These calculated values have been blurred a little, so none is exact

According to approximate HSE06, B on Si's site next to C on O's site in α-quartz SiO2 (P3221) has a binding energy of the complex (positive if bound) for (B_Si–C_O)^{0} formed from B_Si^{0} + C_O^{0} of 3.66 eV.
At the approximate HSE06 level, a pair made of Mg at a substitutional site and a C self-interstitial (Mg_C–C_i) in C (carbon) (Fd-3m, no. 227) shows a binding energy of the complex (positive if bound) for (Mg_C–C_i)^{2-} formed from Mg_C^{2-} + C_i^{0} of 2.46 eV.
At the approximate HSE06 level, a germanium–oxygen divacancy (Va_Ge–Va_O) in rutile germania (P4_2/mnm, no. 136) (remark: the host may rearrange around v_Ge–v_O(+1); v_Ge–v_O can rearrange into a lower defect; the host may rearrange around v_Ge(-1); v_Ge can rearrange into a lower defect) shows a binding energy of the complex (positive if bound) for (Va_Ge–Va_O)^{+} formed from Va_Ge^{-} + Va_O^{2+} of 3.44 eV.
According to approximate HSE06, Ge on Zr's site next to Hf on Zr's site in monoclinic ZrO2 (P21/c) has a binding energy of the complex (positive if bound) for (Ge_Zr–Hf_Zr)^{0} formed from Ge_Zr^{0} + Hf_Zr^{0} of 0.33 eV.
At the approximate HSE06 level, S on Si's site next to Se on Si's site in diamond cubic Si (Fd-3m) shows an ε(2+/+) − E_v of 0.81 eV.
At the approximate HSE06 level, Mn migration by the interstitial mechanism in SiC (F-43m) (3C, charge +1) (remark: At the highest saddle the closed shell isn't the lowest electronic state; If the spin changes on the way, to 4 unpaired electrons, the barrier in r2SCAN could be as low as 2.45 eV; If the spin changes on the way, to 4 unpaired electrons, the barrier in HSE06 could be as low as 2.24 eV; If the spin changes on the way, to 2 unpaired electrons, the barrier in r2SCAN in the smaller cell could be as low as 3.25 eV) shows a 3D migration energy barrier E_m of 3.65 eV.
According to approximate HSE06, Ti on Hf's site next to a vacancy of O in HfO2 (Pca21) has a binding energy of the complex (positive if bound) for (Ti_Hf–Va_O)^{2-} formed from Ti_Hf^{2-} + Va_O^{0} of -0.28 eV.
At the approximate HSE06 level, Hf diffusing interstitially in BAs (boron arsenide) (F-43m, no. 216) (zinc-blende, q=0) shows a 3D migration energy barrier E_m of 2.44 eV.
At the approximate HSE06 level, a pair made of substitutional Cu on the Zn site and substitutional In on the Zn site (Cu_Zn–In_Zn) in zincite (zinc(II) oxide) shows a donor ionization energy (+/0) of 0.15 eV.
At the approximate r2SCAN level, Be diffusing interstitially in Al2O3 (aluminum oxide) (C2/m, no. 12) (θ-phase, q=+2) shows a migration barrier height along [0 1 0] of 0.54 eV.
At the approximate HSE06 level, substitutional Ge on the Al site (Ge_Al) in wurtzite aluminum nitride (P6_3mc, no. 186) shows an ε(+/-) − E_v of 4.6 eV.
According to approximate HSE06, a pair made of substitutional N on the O site and a vacant O site (N_O–Va_O) in ordered Hf0.5Zr0.5O2 (Pc, no. 7) (modeled as an ordered alloy) (remark: a level of N_O–v_O may be missing) has a binding energy of the complex (positive if bound) for (N_O–Va_O)^{2-} formed from N_O^{-} + Va_O^{-} of 0.22 eV.
At the approximate HSE06 level, substitutional N on the S site (N_S) in 2H-molybdenum disulphide shows an acceptor ionization energy (0/-) of 0.56 eV.
According to approximate HSE06, a pair made of substitutional N on the O site and a vacant O site (N_O–Va_O) in bixbyite indium(III) oxide (Ia-3, no. 206) (remark: the host may rearrange around N_O–v_O(+4)) has a binding energy of the complex (positive if bound) for (N_O–Va_O)^{4+} formed from N_O^{2+} + Va_O^{2+} of -0.91 eV.
According to approximate r2SCAN, Ar migration by the interstitial mechanism in Ge (Fd-3m) (diamond-cubic, charge 0) has a 3D migration energy barrier E_m of 1.11 eV.
At the approximate HSE06 level, a pair made of substitutional P on the Si site and a vacant O site (P_Si–Va_O) in HfSiO4 (hafnium orthosilicate) (I4_1/amd, no. 141) shows an ε(3+/+) − E_v of 2.02 eV.